Estimates, from a fitted model

compound | ML-estimated workfunction [electron-volts]
LaGe₆ is 4.14
Ti₀.₉₈Al₀.₀₂ is 4.26
BiSb₀.₁₂₇₅As₀.₀₂₂₅ is 4.33
Mg₀.₁Sc₀.₉ is 3.50
V₆Re₃O₆F₁₁ is 4.45
La0.3Ca0.7B6 is 2.60
ErSeCl is 4.95
EuFe₆ is 3.59
AgNdGe (P6̄2m) is 3.58
PdCl3 is 6.34
AuCON is 5.23
Nb0.85Ta0.15N is 4.15
Ta₅Ge₃.₆N₂.₄ is 4.55
Zn₄GeSe₆ (Cc) is 5.50
Sn₀.₉₂Al₀.₀₈Sb₂Te₄ is 5.01
K₀.₂₉₁₉In₀.₆₈₁₁Te is 4.38